Approximate values from a learned model for materials that may not exist (not first-principles results).

| formula | symmetry | functional | threshold energy for direct absorption of 10 per micrometer [eV] |
|---|---|---|---|
| Cs2SrU2S7 | I4/mmm | ML-r2SCAN+rVV10 shifted to the HSE06 gap | 2.55 |